Surrogate-model predictions

At the ML-predicted r²SCAN+rVV10 level, NiAl (110) bonded to Mo₂N (100) (remark: this method has passed no lab check, and failed one on pairs that react) shows a work of separation of 3 J/m². According to ML-predicted r²SCAN+rVV10, R3̄m Bi₄Se₃ (0001)/Pm3̄n Nb₃Au (111) has a work of separation of 2.8 J/m². At the ML-predicted r²SCAN+rVV10 level, Fm-3m Al(100) on F-43m HfPdSn(100) (remark: this method failed a lab check: work of separation) shows a work of separation of 2.6 J/m². According to ML-predicted r²SCAN+rVV10, Fm3̄m ScAs (100)/Pmc2₁ AlInN₂ (110) [wurtzite (10-10)] (remark: this method failed a lab check: work of separation) has a work of separation of 1.5 J/m². At the ML-predicted r²SCAN+rVV10 level, Fd-3m PrPt2(111) on Pm-3m TiIr3(111) shows a work of separation of 4 J/m². According to ML-predicted r²SCAN+rVV10, Fm3̄m ThSe (100)/Fm3̄m GeTe (100) (remark: this method failed a lab check: work of separation) has a work of separation of 1.6 J/m². According to ML-predicted r²SCAN+rVV10, Fd-3m ScNi2(100) on Pm-3m Ni3Si(100) has a work of separation of 4.7 J/m². At the ML-predicted r²SCAN+rVV10 level, Pnnm OsP₂ (101)/P6₃/mmc LaSeF (101̄0) shows a work of separation of 0.6 J/m². According to ML-predicted r²SCAN+rVV10, Cu (001) bonded to PtSi (210) (remark: this method has passed no lab check, and failed one on pairs that react) has a work of separation of 2.7 J/m². According to ML-predicted r²SCAN+rVV10, Fm3̄m PbS (100)/P4₂/mnm GeO₂ (100) has a work of separation of 0.4 J/m². According to ML-predicted r²SCAN+rVV10, Fm3̄m Ir (111)/P6₃/mmc Ru (0001) has a work of separation of 6.3 J/m². According to ML-predicted r²SCAN+rVV10, I4/mmm VNi3(001) on Fm-3m NaH(100) (remark: this method failed a lab check: work of separation) has a work of separation of 1.5 J/m².